{"compound": "GaSi4C4N", "space_group": "R3m", "method": "ML-DD-r2SCANH with spin-orbit coupling", "predicted bandgap [eV]": 3.04}
{"compound": "Ti6IrCu", "space_group": "P-4m2", "system": "(001) surface", "method": "ML-r2SCAN", "work function [eV]": 3.76}
{"compound": "CdTe(110) covered by ZrRu2", "method": "ML-r2SCAN with HSE06 band edges", "remark": "this method failed a lab check", "n-type Schottky barrier height [eV]": -0.05}
{"compound": "SrZn2N9", "space_group": "P6/mmm", "method": "ML-r2SCAN", "ωp [eV]": 2.36}